To the reader: each result here is what a machine-learned model estimates the named functional would give, not a calculation or measurement. Some random noise has been added.

Property: E_b (neutral defects, positive means attraction); system: a sulfur–vacancy defect pair (S_Sb–V_Sb) in zinc-blende GaSb (F-43m, cubic); ML-estimated HSE06 value: 1.24 eV.
With exchange and correlation described by ML-estimated HSE06, the complex binding energy (neutral defects, > 0 is attractive) for Cd on Sn's site next to Si on O's site in rutile SnO2 (P42/mnm) is about 3.73 eV.
The ML-estimated HSE06 prediction for the E_b for neutral defects (positive if bound) of the complex formed by Si-site Br and Si-site As in zinc blende SiGe (alloy with ordered site occupancy) is 0.7 eV.
For the best-site segregation energy for the Ti_i defect at the palladium monogermanide/silicon(111) interface (remark: an idealized interface), the ML-estimated r2SCAN value is -1.5 eV.
What does ML-estimated HSE06 give for the binding energy (positive if they attract) (between neutral defects) of a defect pair of an interstitial chromium atom and interstitial nitrogen (Cr$_\text{i}$–N$_\text{i}$) in β-trisilicon tetranitride (No. 176)? about 5.5 eV.
What does ML-estimated r2SCAN give for the best-site segregation energy of Sn on a host lattice site placed at the chromium-on-SiGe(100) interface (remark: an idealized interface)? about -0.3 eV.
Note that the ML-estimated HSE06 binding energy (positive if they attract) (between neutral defects) for a F–Pt defect pair (F_i–Pt_Ga) in GaN is 2.1 eV.
If you need the total complex binding energy (summed formation energies of the neutral constituents minus that of the neutral cluster) for the dopant-decorated vacancy Ga2Be2V in diamond cubic Si (Fd$\bar{3}$m), ML-estimated HSE06 gives 5.4 eV.
The ML-estimated HSE06 functional places the incremental interstitial binding energy for the defect in Si-I made by adding an extra Fe atom between lattice sites to a cluster of one In substituted next to a vacancy (remark: all defects neutral) at 2.39 eV.
Property: binding energy (positive if they attract) (between neutral defects); system: the complex formed by a Fe interstitial defect and a Ru interstitial defect in diamond cubic silicon (Fd-3m, cubic); ML-estimated HSE06 value: 1.4 eV.
For a system consisting of N on Ge's site next to Sn on Ge's site in diamond-cubic Ge (Fd-3m), the ML-estimated HSE06 binding energy of the complex (energy cost of separating the pair) for neutral defects is about 0.8 eV.
The ML-estimated HSE06 number for the binding energy (positive if they attract) (between neutral defects) of a pair made of substitutional Sb on the Te site and interstitial Au in cubic ZnTe is 0.90 eV.
